Calculated results with some random noise added

Q: What does approximate HSE06 give for the Ge monovacancy as a nearest neighbour of Sn on the Ge sublattice in zinc-blende SiGe (an ordered alloy) (remark: Sn_Ge–v_Ge(0) can rearrange into a lower defect; Sn_Ge(0) can rearrange into a lower defect; v_Ge(0) can rearrange into a lower defect)?
A: The charge-conserving binding energy for Sn_Ge(0) + v_Ge(0) → Sn_Ge–v_Ge(0) is 0.55 eV.